Estimates for ideal, clean interfaces

formula; theory; remark; ideal work of separation [J/m^2]
HfSi₂(010) deposited on La₂SiO₅(100); estimated r2SCAN+rVV10; this method failed a lab check: work of separation; 1.27
NaLuS₂(0001) deposited on Ca₂PI(101̄4); estimated r2SCAN+rVV10; -; 0.55